Machine-learning estimates for real and hypothetical materials:

Calculations on Co7RbFrP14O46 (P3_2) with ML-r²SCAN+U yield a me* of 26.7 m0.

With ML-r²SCAN+D4, we obtain for the (11-20) surface of Co7P4 (P-6m2) a work function of 4.70 eV.

With ML-r²SCAN with HSE06 band edges, we obtain for P incorporated on the S sublattice in CuLiCsHS2 (P-3) (under the most favorable growth conditions for the defect) (remark: further charges may be stable) a defect formation energy E^f for a mid-gap Fermi level of 2.72 eV.

Calculations on the Hg–In antisite pair in In2Hg3O7 (Cmc2_1) (charge: 0) with ML-r²SCAN+U yield a formation energy of a pair of neighbouring anti-site defects of 0.47 eV.